A (13-1)-oriented surface of Sn4Te7Y (C2/m) was studied in an ML model of the study of adsorption in HSE06+D4 (starting from r2SCAN's structures), where its adsorption energy of H by HSE06+D4 equals -0.08 eV.
the GaAs(001)–MoIr interface was studied in ML-DFT-r2SCAN, where its interface energy equals 1.35 J/m².